Task: estimate the ML-r2SCAN result for Si$_{0.48}$La$_{0.41}$Ta$_{0.11}$O$_{1.49}$N$_{0.24}$ glass (remark: a learned potential made the glass).
Answer: E$_{form}$ -3.02 eV per atom

Task: estimate the ML-r2SCAN result for (Ta$_2$O$_5$)$_{0.342}$(SrO)$_{0.658}$ glass (remark: a learned potential made the glass).
Answer: E$_{form}$ -3.11 eV per atom

Task: estimate the ML-r2SCAN+D3 result for Si$_{33}$Te$_{46}$Se$_{21}$ glass (at.%) (remark: a learned potential made the glass).
Answer: E$_{form}$ -0.10 eV per atom

Task: estimate the ML-r2SCAN result for (MgO)$_{0.71}$(SiO$_2$)$_{0.18}$(SrO)$_{0.11}$ glass (remark: a learned potential made the glass).
Answer: E$_{form}$ -2.92 eV per atom